| compound | space group | case | functional | result |
|---|---|---|---|---|
| La₈Y₈Sc₈MnZn₇ | Fmmm | - | ML-r²SCAN | reflectance (550 nm) 58.2 % |
| Mo₂CuIn₈ | P4/mmm | - | ML-r²SCAN | mean interband ε2 from 800 to 2500 nm 29.4 |
| CuRh₅ | Amm2 | - | ML-r²SCAN | sunlight absorbed by an opaque piece 20.6 % |
| CsRbMnCl4 | P21/m | - | ML-r2SCAN+U+rVV10 shifted to the HSE06 gap | birefringence at long wavelengths 0.0179 |
| Pr₂Ir₃Al | P6₃/mmc | - | ML-r²SCAN | width of hyperbolic range 0.000 eV |
| FeBiBr₆ | P3̄1c | at 300 kelvin | ML-r2SCAN+U+rVV10 | median free path (heat carriers) 13.9 nm |
| Zr₂As | Pnma | - | ML-r²SCAN | resistivity times mean free path 19.9 ×10⁻¹⁶ Ω m² |
| YbCsO₃ | Pnma | - | ML-r²SCAN | elastic constant (C33) 113 GPa |
| La₂Sc₂₀Ga₃Bi₃Sb₂ | Cm | - | ML-r²SCAN | permittivity at 633 nm (ε2) 16.6 |
| Y₂₁Bi₈B₈ | C2/m | - | ML-r²SCAN | reflectance (dip in reflectance) 37.4 % |
| CaLaSiPS6 | R3 | - | ML-r²SCAN | largest harvesting figure 1.47 GPa |
| NaCo3ReP2O13 | R3 | - | ML-r2SCAN+U shifted to the HSE06 gap | direct absorption at 589 nm 0.1 per μm |